Surrogate-model predictions for known or invented materials.

| crystal | symmetry | system | functional | remark | result |
|---|---|---|---|---|---|
| intermetallic HfTi2Nb2 | P2_1/m | - | ML-r2SCAN | - | enthalpy of formation 0.07 eV atom⁻¹ |
| Fm-3m Mg2Ge(111) on I41md NbP(001), fit 2 | - | - | ML-r²SCAN+rVV10 | this method failed a lab check | W_sep 2.37 J/m2 |
| In2AlGeSe4 | P-3m1 | - | ML-HSE06 | - | predicted E_g 1.06 eV |
| RuMn | P-6m2 | - | ML-r2SCAN | - | modulus of elasticity in shear 93 GPa |
| zinc aluminum sulfide ZnAl2S4 | P1 | (001) slab | ML-r2SCAN | - | surface energy 0.62 J/m2 |
| amorphous Si-Al-Zr-Sr-O (cation ratio Si:Al:Zr:Sr = 72:13:9:6) | - | - | ML-r²SCAN+rVV10 | a learned potential made the glass | elastic modulus 69 GPa |
| CdTe(110)/trigonal La2O3(0001) stack | - | - | ML-r²SCAN+rVV10 | this method failed a lab check | W_sep 0.42 J/m2 |
| K3Pr3HfS8 | R-3m | - | ML-r²SCAN+rVV10 | - | enthalpy of formation -2.09 eV atom⁻¹ |
| intermetallic Sr2InAu2Zn | Pmmm | - | ML-r2SCAN | - | enthalpy of formation -0.65 eV atom⁻¹ |
| Cr3Pt on ZrO2 | - | - | ML-r2SCAN | a learned potential made the glass | work of separation W_sep without relaxation 2.87 J/m2 |
| SrHfO3/Ba0.5Pb0.5HfO3 heterojunction on KNb0.75Sb0.25O3(001) | - | - | an ML model of a dielectric-dependent hybrid + spin-orbit coupling | this method failed a lab check | conduction band lineup (Ba0.5Pb0.5HfO3 measured from SrHfO3) -1.48 eV |
| Mg2Au/Ge(110) interface | - | - | ML-r²SCAN with HSE06 band edges | this method failed a lab check | n-type Schottky barrier 0.63 eV |